# Predictions of a model fitted to DFT for materials that may not exist

Crystal; Symmetry; System; Functional; Result
orthorhombic Li2Tl2In2SiTe6; Pmm2, no. 25; -; ML-r²SCAN+rVV10; formation energy -0.51 eV per atom
tetragonal Cu2HgGeTe4; I-42m, no. 121; migration of the copper interstitial, path: the easiest; ML-r²SCAN+rVV10 on a learned potential's paths; migration barrier 0.25 eV